Approximate values from a learned model for possibly hypothetical materials (not first-principles results):

CsAg2BrCl2 in P21/m / ML-r2SCAN+rVV10 / mean electron effective mass 0.45 m_e
AuIn2(111) contact to 1L-BiOBr / ML-r2SCAN+rVV10 / unrelaxed work of separation 0.28 J/m²
Sr2In2O5 in Pbam / ML-PBE0 / static dielectric constant 14.2
WMoSe2S2 in P-6m2, Re_Mo, in the growth that favours it most / ML-r2SCAN+rVV10 with HSE06 band edges (remark: further charges may be stable) / formation energy with Fermi level in mid gap 0.50 eV
BaCu2Ga2 in C2/m / ML-r²SCAN / plasma energy in r2SCAN 4.17 eV
Tb3S4 in I4/mmm / ML-r2SCAN, quasi-harmonic to first order / mean linear thermal expansion at 300 K by r2SCAN 9.1 10⁻⁶/K
cubic C(111) on a TiS2(0001) substrate / ML-r2SCAN+rVV10 with HSE06 band edges / valence offset (film less substrate) -1.34 eV
W(110) on TeO2(100) / ML-r2SCAN+rVV10 (remark: this method failed a lab check) / work of separation 3.48 J/m²
(001) Ac2S2Te surface in I4/mmm / ML-r2SCAN+rVV10 / surface energy 0.63 J/m2
amorphous ZrO2 covered by In3Cu / ML-r²SCAN (remark: a learned potential made the glass) / unrelaxed work of separation 0.39 J/m²
(21-2) ScWB4 surface in P2/m / ML-r²SCAN / work function 4.37 eV
CuInAl4S8 in R3m, interstitial In / ML-r2SCAN+rVV10 with HSE06 band edges (remark: further charges may be stable) / transition level above valence band (+1/0) 1.89 eV